These calculated values have been blurred a little, so none is exact

At the approximate HSE06 level, mobile interstitial Al in charge state +3 in zinc-blende ZnTe (remark: In r2SCAN a form with the displaced host atom further from the guest, or the host further rearranged, lies up to 0.5 eV below the lowest compact form) shows a migration barrier (in all three dimensions) of 0.66 eV.